Machine-learning estimates, not calculations

According to ML-estimated HSE06, the K interstitial adjacent to the Ni interstitial in 4H-SiC (remark: shallow levels aren't counted) has a transition level for +1/0 relative to the VBM of 2.44 eV.

According to estimated HSE06, interstitial Hf next to interstitial Mn in ferroelectric orthorhombic HfO2 (remark: shallow levels aren't counted) has a position of the 0/-1 level above the VBM of 4.76 eV.